Within ML-DFT (r2SCAN), Al3Ta on top of amorphous Al2O3 (remark: a learned potential made the glass; this method failed a lab check) is found to have an effective workfunction Φ_eff of 3.71 eV. Within ML-DFT (r2SCAN), crystalline Zr3AlC4 on top of amorphous SiO2 (remark: a learned potential made the glass; this method failed a lab check) is found to have an effective workfunction Φ_eff of 3.58 eV. Within ML-DFT (r2SCAN), Cd3Hf on top of amorphous ZrO2 (remark: a learned potential made the glass; this method failed a lab check) is found to have an effective workfunction Φ_eff of 3.72 eV. Within ML-DFT (r2SCAN), RuMo on amorphous Al2O3 (remark: a learned potential made the glass; this method failed a lab check) is found to have an effective workfunction Φ_eff of 4.16 eV. MgPt on top of amorphous HfO2 was studied in ML-DFT (r2SCAN) (remark: a learned potential made the glass; this method failed a lab check), where its effective workfunction Φ_eff equals 3.78 eV. Ni3Au on amorphous SiO2 was studied in ML-DFT (r2SCAN) (remark: a learned potential made the glass; this method failed a lab check), where its effective workfunction Φ_eff equals 4.48 eV. Within ML-DFT (r2SCAN), Ca3Cr on amorphous HfSiO4 with 4.5 O/nm² between them (remark: a learned potential made the glass; this method failed a lab check) is found to have an effective workfunction Φ_eff of 3.72 eV. Within ML-DFT (r2SCAN), largely disordered RuTl on top of amorphous ZrO2, with 7 O/nm² at the interface (remark: a learned potential made the glass; this method failed a lab check) is found to have an effective workfunction Φ_eff of 5.08 eV. Within ML-DFT (r2SCAN), crystalline W3V on top of amorphous Al2O3 (remark: a learned potential made the glass; this method failed a lab check) is found to have an effective workfunction Φ_eff of 4.29 eV. crystalline Ir3Ru on top of amorphous ZrO2 was studied in ML-DFT (r2SCAN) (remark: a learned potential made the glass; this method failed a lab check), where its effective workfunction Φ_eff equals 4.91 eV. Within ML-DFT (r2SCAN), crystalline HfRe on amorphous Al2O3 with 7 O/nm² between them (remark: a learned potential made the glass; this method failed a lab check) is found to have an effective workfunction Φ_eff of 3.86 eV. Within ML-DFT (r2SCAN), crystalline Ni3Mg on top of amorphous Al2O3 (remark: a learned potential made the glass; this method failed a lab check) is found to have an effective workfunction Φ_eff of 4.19 eV. crystalline Ti3Zn on amorphous Al2O3 with 2 O/nm² between them was studied in ML-DFT (r2SCAN) (remark: a learned potential made the glass; this method failed a lab check), where its effective workfunction Φ_eff equals 3.75 eV. FePd on top of amorphous HfO2 was studied in ML-DFT (r2SCAN) (remark: a learned potential made the glass; this method failed a lab check), where its effective workfunction Φ_eff equals 4.60 eV. Within ML-DFT (r2SCAN), MnTa on top of amorphous ZrO2 (remark: a learned potential made the glass; this method failed a lab check) is found to have an effective workfunction Φ_eff of 3.99 eV. Al3V on top of amorphous HfO2 was studied in ML-DFT (r2SCAN) (remark: a learned potential made the glass; this method failed a lab check), where its effective workfunction Φ_eff equals 3.49 eV. Within ML-DFT (r2SCAN), La3Ti on top of amorphous HfO2 (remark: a learned potential made the glass; this method failed a lab check) is found to have an effective workfunction Φ_eff of 3.30 eV. Within ML-DFT (r2SCAN), Sr3Ag on top of amorphous HfSiO4 (remark: a learned potential made the glass; this method failed a lab check) is found to have an effective workfunction Φ_eff of 3.65 eV. Within ML-DFT (r2SCAN), IrCd on amorphous Al2O3 (remark: a learned potential made the glass; this method failed a lab check) is found to have an effective workfunction Φ_eff of 3.99 eV. crystalline IrSb on top of amorphous ZrO2, with 4.5 O/nm² at the interface was studied in ML-DFT (r2SCAN) (remark: a learned potential made the glass; this method failed a lab check), where its effective workfunction Φ_eff equals 5.16 eV. Within ML-DFT (r2SCAN), crystalline Ti3Hf on amorphous Al2O3 with 7 O/nm² between them (remark: a learned potential made the glass; this method failed a lab check) is found to have an effective workfunction Φ_eff of 3.47 eV. Sr3Co on top of amorphous ZrO2 was studied in ML-DFT (r2SCAN) (remark: a learned potential made the glass; this method failed a lab check), where its effective workfunction Φ_eff equals 3.55 eV. Within ML-DFT (r2SCAN), Zr3La on top of amorphous Al2O3 (remark: a learned potential made the glass; this method failed a lab check) is found to have an effective workfunction Φ_eff of 3.47 eV. Within ML-DFT (r2SCAN), crystalline Ta3ZrN4 on top of amorphous ZrO2 (remark: a learned potential made the glass; this method failed a lab check) is found to have an effective workfunction Φ_eff of 4.26 eV. Within ML-DFT (r2SCAN), crystalline TiHfN2 on amorphous Al2O3 with 7 O/nm² between them (remark: a learned potential made the glass; this method failed a lab check) is found to have an effective workfunction Φ_eff of 5.41 eV. crystalline Ti3MoN4 on top of amorphous HfO2 was studied in ML-DFT (r2SCAN) (remark: a learned potential made the glass; this method failed a lab check), where its effective workfunction Φ_eff equals 3.76 eV. Bi3Co on top of amorphous SiO2 was studied in ML-DFT (r2SCAN) (remark: a learned potential made the glass; this method failed a lab check), where its effective workfunction Φ_eff equals 4.03 eV. Within ML-DFT (r2SCAN), Ag3Y on top of amorphous Al2O3, with 4.5 O/nm² at the interface (remark: a learned potential made the glass; this method failed a lab check) is found to have an effective workfunction Φ_eff of 4.25 eV. Lu3Hf on top of amorphous Al2O3, with 2 O/nm² at the interface was studied in ML-DFT (r2SCAN) (remark: a learned potential made the glass; this method failed a lab check), where its effective workfunction Φ_eff equals 3.38 eV. Within ML-DFT (r2SCAN), La3Ru on top of amorphous Al2O3 (remark: a learned potential made the glass; this method failed a lab check) is found to have an effective workfunction Φ_eff of 3.35 eV. crystalline MoSc on amorphous ZrO2 was studied in ML-DFT (r2SCAN) (remark: a learned potential made the glass; this method failed a lab check), where its effective workfunction Φ_eff equals 3.54 eV. Ta3Cu on top of amorphous Al2O3 was studied in ML-DFT (r2SCAN) (remark: a learned potential made the glass; this method failed a lab check), where its effective workfunction Φ_eff equals 3.92 eV.